Values estimated by a neural network for materials that may not exist (not simulated directly):

When NiGeSc2O6 [P21/c] (at 300 K) is calculated with ML-r2SCAN+U, the frequency at which the normalised accumulated lattice thermal conductivity reaches 90% is 230 cm^-1. When orthorhombic barium scandium arsenide (BaSc2As) [Cmcm, no. 63] is calculated with ML-r2SCAN meta-GGA, the C11 is 77 GPa. We ran ML-HSE06 hybrid DFT on rhombohedral GaAsTe [R-3m, no. 166] and found that its sub-gap reflectivity R is 0.271. We ran ML-r2SCAN + spin-orbit coupling on Eu(BH4)2 [Pbcn] and found that its CB spin splitting is 0.0 meV. We ran ML-r2SCAN+rVV10 on a film of R-3m CuCrO2(1-102) on I4/mmm Ba2SnO4(001), fit 2 and found that its shortest film–substrate distance is 1.94 Å. When monoclinic bismuth tantalate [C2/c, no. 15] is calculated with ML-r2SCAN meta-GGA, the average speed of sound is 2.80 km s⁻¹. We ran ML-r2SCAN meta-GGA on K4ZrS4 [I-42m] and found that its estimated band gap volume deformation potential is -0.95 eV. We ran ML-r2SCAN+U on monoclinic strontium cobalt oxide (Sr6Co5O15) [C2, no. 5] and found that its Curie–Weiss temperature is -6 K. We ran ML-r2SCAN with HSE06 band edges on a Mg atom occupying a Cu lattice site in orthorhombic Cu2HgGeS4 [Pmn21, no. 31] (at the allowed chemical potentials that minimize its formation energy) (remark: further charges may be stable) and found that its formation energy in the 0 charge state with the Fermi level at the valence band maximum is 1.04 eV. We ran ML-r2SCAN+U on triclinic Sr9Li3Ni2Mo3Br18O4 [P-1, no. 2] and found that its Curie–Weiss temperature is -68 K. When triclinic Li3Ta4Au9Se8S8 [P-1, no. 2] is calculated with ML-r2SCAN meta-GGA, the highest polar LO phonon frequency is 418 cm^-1. When tetragonal Mo-Cu compound Mo4Cu [I4/m, no. 87] is calculated with ML-r2SCAN meta-GGA, the C44 is 101.1 GPa. When monoclinic Y-Sc-Cu compound Y2Sc3Cu2 [C2/m, no. 12] is calculated with ML-r2SCAN meta-GGA, the Re(ε) at 633 nm is -3.8. When orthorhombic Au-In compound Au4In [Cmcm, no. 63] is calculated with ML-r2SCAN meta-GGA, the dielectric loss factor ε″ at 633 nm wavelength is 10.8. We ran ML-r2SCAN meta-GGA on rhombohedral sodium lead oxide (Na6Pb7O14) [R-3, no. 148] and found that its net spin moment is 0.000 μB/atom. We ran ML-r2SCAN and r2SCAN+rVV10 on monoclinic barium calcium aluminum arsenide (Ba2CaAl2As4) [C2/m, no. 12] and found that its sub-gap reflectivity R is 0.254.